ML-r2SCAN with HSE06's shift gives amorphous Al–Te–S (27 at.% Al, 67 at.% Te and 6 at.% S) (remark: a learned potential made the glass; this method failed a lab check) a predicted E<sub>Tauc</sub> of 0.89 eV.
ML-r2SCAN with HSE06's shift predicts that amorphous Ag2S90Se8 (remark: a learned potential made the glass; this method failed a lab check) has a predicted E<sub>Tauc</sub> of 2.11 eV.
ML-r2SCAN with HSE06's shift predicts that amorphous Y–Sb–Te (38 at.% Y, 24 at.% Sb and 38 at.% Te) (remark: a learned potential made the glass; this method failed a lab check) has a predicted E<sub>Tauc</sub> of 1.46 eV.
ML-r2SCAN with HSE06's shift gives amorphous silicon zirconium germanium oxide (Si<sub>0.78</sub>Zr<sub>0.14</sub>Ge<sub>0.08</sub>O<sub>2</sub>) (remark: a learned potential made the glass; this method failed a lab check) a predicted E<sub>Tauc</sub> of 6.14 eV.